Machine-learning estimates, not calculations

With surrogate r²SCAN+rVV10, we obtain for tetragonal KAlF4(001) on a SiO2(001) (I-42d) substrate a work of separation of 1.3 J m⁻². With surrogate r²SCAN+rVV10, we obtain for R-3m KNdTe2(10-14) on P21/m TiS3(10-1) a work of separation of 0.6 J m⁻². With surrogate r²SCAN+rVV10, we obtain for face-centered cubic Au(111) on a tetragonal Pd4S(001) substrate a work of separation of 2.8 J m⁻². Calculations on Cu3Au-type VIr3(111) on a Cu3Au-type HfIr3(111) substrate with surrogate r²SCAN+rVV10 yield a work of separation of 6.3 J m⁻². Calculations on Fd-3m MgCu2(111) on I4/mcm Ta5Si3(110) with surrogate r²SCAN+rVV10 yield a work of separation of 3.6 J m⁻². With surrogate r²SCAN+rVV10, we obtain for cubic CoSi(100) on a bcc Cr(110) substrate a work of separation of 4 J m⁻². With surrogate r²SCAN+rVV10, we obtain for I4/mmm TiH2(112) on P4/nmm NdOCl(001) (remark: this method failed a lab check: work of separation) a work of separation of 0.5 J m⁻². With surrogate r²SCAN+rVV10, we obtain for orthorhombic As2SO6(001) on a TiO2(100) (P4_2/mnm) substrate a work of separation of 0.4 J m⁻². Calculations on Im-3m Mo(110) on Fm-3m Na2Te(110) with surrogate r²SCAN+rVV10 (remark: this method failed a lab check: work of separation) yield a work of separation of 1.2 J m⁻². Calculations on orthorhombic PtGe(101) on an orthorhombic Ag2BaSnS4(100) substrate with surrogate r²SCAN+rVV10 (remark: this method failed a lab check: work of separation) yield a work of separation of 1 J m⁻². Calculations on NaCl-type NdN(100) on a cubic Cu3NbSe4(100) substrate with surrogate r²SCAN+rVV10 yield a work of separation of 1.2 J m⁻². Calculations on tetragonal PdSe(100) on a cubic Rb2PtCl6(111) substrate with surrogate r²SCAN+rVV10 yield a work of separation of 0.4 J m⁻². Calculations on hexagonal Be(0001) on a cubic CoSi2(110) substrate with surrogate r²SCAN+rVV10 yield a work of separation of 3.2 J m⁻². Calculations on Pnma NiSi(111) on R-3m Y2C(0001) with surrogate r²SCAN+rVV10 yield a work of separation of 3.3 J m⁻². Calculations on orthorhombic FeAl3Si2(110) on a half-Heusler YNiSb(100) substrate with surrogate r²SCAN+rVV10 (remark: this method failed a lab check: work of separation) yield a work of separation of 2.3 J m⁻². With surrogate r²SCAN+rVV10, we obtain for bct In(001) on a B2 HoHg(100) substrate a work of separation of 2.2 J m⁻².